Please note that all values here are machine-learned estimates of the indicated method's results, not actual calculations or measurements. Some random noise has been added.

The ML-estimated r2SCAN value of the bulk-to-interface transfer energy (dopant energy at the best interface site minus that in the semiconductor) for the Na_i defect at the interface that Si(001) forms with amorphous Hf0.6Mg0.4O1.6 (remark: an idealized interface; a learned potential made the glass) is about -3.0 eV.
The dopant segregation energy that ML-estimated r2SCAN assigns to substitutional Te on the Si site at the boundary between Si(001) and a film of K (remark: an idealized interface) is about -2.50 eV.
For reference, the ML-estimated r2SCAN interfacial dopant segregation energy for an extra Zn atom between lattice sites at the interface between Yb (fcc) and Ge(110) (remark: an idealized interface) is about -2.6 eV.
The value we adopt for the ML-estimated r2SCAN minimum segregation energy (interface minus semiconductor interior, at the most favourable site) of the Fe_i defect at the interface that Si(111) forms with TiAl2 (relaxed from COD 1528043) (remark: an idealized interface) is -2.0 eV.
Going by ML-estimated r2SCAN, the bulk-to-interface transfer energy (dopant energy at the best interface site minus that in the semiconductor) for In at a site normally held by Si where Mg meets Si(111) (remark: an idealized interface) should be about -1.9 eV.
At the ML-estimated r2SCAN level, the minimum segregation energy (interface minus semiconductor interior, at the most favourable site) for In occupying one Ge site located at the Ge(111)/VSn2 boundary (remark: an idealized interface) is -0.5 eV.
For Co at an interstitial site at the interface of Si(001) with an overlayer of amorphous Ta0.7Ga0.3O2.2 (remark: an idealized interface; a learned potential made the glass), we find the ML-estimated r2SCAN dopant segregation energy (best interface site relative to the semiconductor interior, negative if the interface is preferred) to be 0.0 eV.
